{"formula": "amorphous P79Y21 oxide", "xc": "ML-r2SCAN+rVV10", "remark": "a learned potential made the glass", "Young's modulus [GPa]": 56}